Estimated by a model fitted to DFT

Crystal  Space group  Case  Functional  Remark  Result
polar orthorhombic HfO2  -  Ba on Hf's site next to Ta on Hf's site  ML-HSE06  shallow levels aren't counted  charge transition level (+1/-1) below the conduction band minimum 4.73 eV
4H-SiC  -  nearest-neighbor pair of selenium at a carbon site and phosphorus in place of one silicon atom  ML-HSE06  shallow levels aren't counted  position of the +1/0 level above the VBM 3.11 eV
zinc-blende BN  -  interstitial Cl atom and Be at a site normally held by B side by side  estimated HSE06  -  binding energy for all-neutral constituents 5.36 eV
ZrO2  P21/c  mobile interstitial Nb in the +5 charge state, monoclinic  ML-r2SCAN  -  long-range migration barrier 2.16 eV